However they are worded, all statements below give machine-learned estimates of the named method's results, not calculations or measurements. Some random noise has been added.

Entry for the Mo3Ge/Si (110) heterointerface hosting one Be atom in place of a host Si atom (remark: an idealized interface): ML-estimated r2SCAN meta-GGA interface segregation energy (lowest-energy interface site minus semiconductor bulk site) = about -1.7 eV.
The ML-estimated r2SCAN meta-GGA functional places the segregation energy per dopant atom for interstitial Hf in the interfacial region of Pt (fcc)/Ge (001) (remark: an idealized interface) at about -3.2 eV.
ML-estimated r2SCAN meta-GGA dopant segregation energy (best interface site relative to the semiconductor interior, negative if the interface is preferred) for a single As atom replacing Ge at the interface of Ge (001) with an overlayer of Ca5Ge3 (remark: an idealized interface): -1.3 eV.
This section concerns the Pt (fcc)/Si (110) interface with the Pd_i defect (remark: an idealized interface), whose segregation energy (dopant energy at the best interface site minus that inside the semiconductor) in ML-estimated r2SCAN meta-GGA is -1.17 eV.
As for Be occupying one Si site at the Si (110) face beneath a layer of Y (remark: an idealized interface), the bulk-to-interface transfer energy (dopant energy at the best interface site minus that in the semiconductor) with ML-estimated r2SCAN meta-GGA comes out at -2.2 eV.
